A machine-learned model estimated all of the following values to approximate the stated functional; they are not calculations or measurements. Some random noise has been added.

If you need the segregation energy (negative when the best interface site is more stable than a site inside the semiconductor) for an interface between Yb3Ge5 and Si(111) containing the F_i defect (remark: an idealized interface), surrogate r2SCAN gives -2.6 eV.
Within the surrogate r2SCAN approximation, the segregation energy (best interface site versus semiconductor bulk, negative values favour pile-up) for an extra W atom between lattice sites in the interfacial region of Sb/Ge(001) (remark: an idealized interface) takes the value -2.13 eV.
For Bi on the O sublattice as a nearest neighbour of Cd on the In sublattice in bixbyite In2O3, the surrogate HSE06 defect binding energy (pair and separate parts all uncharged, positive means bound) is 1.7 eV.
Next is the Au(001)/Ga2O3(010) (β-gallia structure) stack with 6.5e14 atoms/cm² of F between the layers (remark: not checked against measurements), where surrogate r2SCAN puts the relaxed work of separation (impurity left on the energetically preferred surface) at about 1.7 J/m².
In the case of the In-on-Si substitution at the boundary between Si(111) and a film of Zr5Ge3 (remark: an idealized interface), the segregation energy (dopant energy at the best interface site minus that inside the semiconductor) from surrogate r2SCAN is about -1.35 eV.
Surrogate HSE06 predicts the pair binding energy (energy of the isolated neutral defects minus that of the neutral pair) for B at an interstitial site next to one C atom in place of a host Ge atom in SiGe to be about 2.5 eV.
The table lists the surrogate HSE06 binding energy (separated minus paired, all defects neutral) for the La_Ga substitutional defect and substitutional Se on the As site in adjacent positions in the GaAs lattice as 1.08 eV.
Property: binding energy (separated minus paired, all defects neutral); system: one Bi atom in place of a host Mo atom paired with an adsorbed Zn atom at nearest-neighbour distance in monolayer MoTe2; surrogate HSE06 value: 1.88 eV.
Question: For a layer of Ru(0001) on a substrate of fluorite-type CaF2(111) with an amount of F equivalent to 0.62 ML sandwiched between them (remark: not checked against measurements), what is the film-substrate work of separation (including relaxation, with the impurity remaining on the surface where it is more stable) in surrogate r2SCAN? Answer: 0.6 J/m².
Density functional theory with surrogate HSE06 puts the pair dissociation energy (energy needed to split the neutral pair into isolated neutral defects) for crystalline InGaZnO4, with Ga and Zn ordered in rows with the Ta interstitial sitting right next to Hf substituting for In at -0.3 eV.
Note that the surrogate r2SCAN relaxed work of separation (cost per unit area of detaching the film, with the impurity on the more favourable face) for Au(111) on CuAl2-type Ta2Si(112) with Cl at 0.83 monolayer coverage between them (remark: not checked against measurements) is 0.2 J/m2.
As for the complex formed when interstitial Pd joins a vacancy with four Se on neighbouring lattice sites in Si, the interstitial trapping energy (energy before capture minus energy after, neutral charge states throughout) with surrogate HSE06 comes out at 1.1 eV.
For the relaxed separation energy per unit area for Au(001) deposited over 1/3 ML of N on VN(110) (rock salt structure) (remark: this method has passed no lab check, and failed one on pairs that react), the surrogate r2SCAN+rVV10 value is 1.7 J/m².
The surrogate r2SCAN+rVV10 value of the relaxed adhesion energy (work per area to split the interface, minimized over which surface keeps the impurity) for the TiAl(101)/rutile-type IrO2(100) interface with H at 0.90 monolayer coverage (remark: this method has passed no lab check, and failed one on pairs that react) is 4.3 J/m².
